amorphous In<sub>22.7</sub>Sn<sub>11</sub>Ga<sub>4.2</sub>O<sub>62.2</sub>
functional: ML-r2SCAN+rVV10
remark: a learned potential made the glass
Young's modulus: 115 GPa

amorphous Hf71Al22Sc7 oxynitride with 20% N
functional: ML-r2SCAN+rVV10
remark: a learned potential made the glass
Young's modulus: 159 GPa

amorphous GeSbSe (atomic ratio Ge:Sb:Se = 6:18:76)
functional: ML-r2SCAN+rVV10
remark: a learned potential made the glass
Young's modulus: 16.2 GPa

amorphous Zn45In33Sn11As11 oxide
functional: ML-r2SCAN+rVV10
remark: a learned potential made the glass
Young's modulus: 100 GPa

amorphous GeTeSe (atomic ratio Ge:Te:Se = 34:47:19)
functional: ML-r2SCAN+rVV10
remark: a learned potential made the glass
Young's modulus: 20.9 GPa

amorphous Al<sub>26.8</sub>Zr<sub>7.6</sub>Ti<sub>3.4</sub>O<sub>62.2</sub>
functional: ML-r2SCAN+rVV10
remark: a learned potential made the glass
Young's modulus: 150 GPa

amorphous MoYC (atomic ratio Mo:Y:C = 36:8:56, mass density 3.259 g cm⁻³)
functional: ML-r2SCAN+rVV10
remark: a learned potential made the glass
Young's modulus: 435 GPa

amorphous Zn<sub>39.5</sub>Sn<sub>4.7</sub>Hf<sub>2.3</sub>O<sub>53.5</sub>
functional: ML-r2SCAN+rVV10
remark: a learned potential made the glass
Young's modulus: 101 GPa

amorphous Al<sub>19.8</sub>La<sub>18.2</sub>Zn<sub>2.4</sub>O<sub>59.5</sub>
functional: ML-r2SCAN+rVV10
remark: a learned potential made the glass
Young's modulus: 94 GPa

amorphous Ba90W10 oxide
functional: ML-r2SCAN+rVV10
remark: a learned potential made the glass
Young's modulus: 37.5 GPa

amorphous Ti<sub>26</sub>Ta<sub>4.6</sub>La<sub>2.3</sub>O<sub>67.1</sub>
functional: ML-r2SCAN+rVV10
remark: a learned potential made the glass
Young's modulus: 115 GPa

amorphous InAsSe (atomic ratio In:As:Se = 13:36:51)
functional: ML-r2SCAN+rVV10
remark: a learned potential made the glass
Young's modulus: 22.0 GPa

amorphous SrAsSbSe (atomic ratio Sr:As:Sb:Se = 27:37:7:29)
functional: ML-r2SCAN+rVV10
remark: a learned potential made the glass
Young's modulus: 30.2 GPa

amorphous Ba<sub>39.2</sub>Lu<sub>8.6</sub>O<sub>52.2</sub>
functional: ML-r2SCAN+rVV10
remark: a learned potential made the glass
Young's modulus: 42.2 GPa

amorphous Hf<sub>28.8</sub>Al<sub>3.4</sub>Si<sub>1.7</sub>O<sub>66.1</sub>
functional: ML-r2SCAN+rVV10
remark: a learned potential made the glass
Young's modulus: 148 GPa

amorphous Sn<sub>21</sub>Ge<sub>12.3</sub>O<sub>66.7</sub>
functional: ML-r2SCAN+rVV10
remark: a learned potential made the glass
Young's modulus: 100 GPa

amorphous Si<sub>32.8</sub>Mg<sub>12.1</sub>O<sub>9.9</sub>N<sub>45.2</sub>
functional: ML-r2SCAN+rVV10
remark: a learned potential made the glass
Young's modulus: 201 GPa

amorphous Hf<sub>29.5</sub>Mg<sub>7.8</sub>O<sub>54.5</sub>N<sub>8.2</sub>
functional: ML-r2SCAN+rVV10
remark: a learned potential made the glass
Young's modulus: 151 GPa

amorphous K<sub>23.6</sub>Zr<sub>23.6</sub>O<sub>40.1</sub>N<sub>12.7</sub>
functional: ML-r2SCAN+rVV10
remark: a learned potential made the glass
Young's modulus: 59 GPa

amorphous Te<sub>26.4</sub>Al<sub>4.5</sub>B<sub>3.8</sub>O<sub>65.3</sub>
functional: ML-r2SCAN+rVV10
remark: a learned potential made the glass
Young's modulus: 47.6 GPa

amorphous CoNiB (atomic ratio Co:Ni:B = 49:17:34)
functional: ML-r2SCAN
remark: a learned potential made the glass; the modulus is about 15% above a fully relaxed glass's
Young's modulus: 195 GPa

amorphous FeWB (atomic ratio Fe:W:B = 75:8:17)
functional: ML-r2SCAN
remark: a learned potential made the glass; the modulus is about 15% above a fully relaxed glass's
Young's modulus: 173 GPa

amorphous Y49In43Si8 oxide
functional: ML-r2SCAN+rVV10
remark: a learned potential made the glass
Young's modulus: 106 GPa

amorphous K<sub>33.3</sub>Si<sub>14.9</sub>Nb<sub>1.5</sub>O<sub>50.2</sub>
functional: ML-r2SCAN+rVV10
remark: a learned potential made the glass
Young's modulus: 33.1 GPa